These notes report only estimates from a machine-learned model of what the named methods would give, not calculations or measurements. Some random noise has been added.

The ML-predicted r2SCAN value of the segregation energy (minimum dopant energy over interface sites minus its energy within the semiconductor) for the Fe interstitial sitting between the Ag film and the Ge(001) surface (remark: an idealized interface) is about -1.4 eV.
The value we adopt for the ML-predicted r2SCAN minimum segregation energy (interface minus semiconductor interior, at the most favourable site) of substitutional Si on the Ge site placed at the Mo3Si (A15)-on-Ge(110) interface (remark: an idealized interface) is -0.38 eV.
The best-site segregation energy (interface minus semiconductor interior) obtained with ML-predicted r2SCAN for Te occupying one Si site at the Si(110) face beneath a layer of TiB (relaxed from COD 9008946) (remark: an idealized interface) is -1.9 eV.
The ML-predicted r2SCAN prediction for the segregation energy of a single Nb interstitial at an interface site in the Ru/Ge(110) stack (remark: an idealized interface) is -3.0 eV.
For the minimum segregation energy (interface minus semiconductor interior, at the most favourable site) for substitutional Be at the boundary between Si(110) and a film of Ti2Cu3 (relaxed from COD 1525232) (remark: an idealized interface), the ML-predicted r2SCAN value is -1.8 eV.
The value we adopt for the ML-predicted r2SCAN segregation energy per atom (most stable interface position minus a position inside the semiconductor) of Ga on the Ge sublattice at the interface of Ge(111) with an overlayer of Rh2Ge (Co2Si type) (remark: an idealized interface) is -0.6 eV.
The segregation energy per atom (most stable interface position minus a position inside the semiconductor) for the Co interstitial at the buried interface of Y-covered Si(110) (remark: an idealized interface), according to ML-predicted r2SCAN, is -2.5 eV.
Going by ML-predicted r2SCAN, the segregation energy per dopant atom for a single N atom replacing Si at the interface of Si(111) with an overlayer of Zr2Cu (remark: an idealized interface) should be -2.62 eV.
System: substitutional B at the boundary between Si(001) and a film of YIr (remark: an idealized interface); functional: ML-predicted r2SCAN; minimum segregation energy (interface minus semiconductor interior, at the most favourable site): -0.9 eV.
The predicted minimum segregation energy (interface minus semiconductor interior, at the most favourable site) for a single Al interstitial where W (bcc) meets Si(111) (remark: an idealized interface), using ML-predicted r2SCAN, is about -2.0 eV.
For the interface segregation energy (lowest-energy interface site minus semiconductor bulk site) for P on a host lattice site at the interface that Si(001) forms with Cu (remark: an idealized interface), the ML-predicted r2SCAN value is about -1.0 eV.
At the ML-predicted r2SCAN level, the minimum segregation energy (interface minus semiconductor interior, at the most favourable site) for substitutional In at the Ir/Si(110) interface (remark: an idealized interface) is about -2.1 eV.
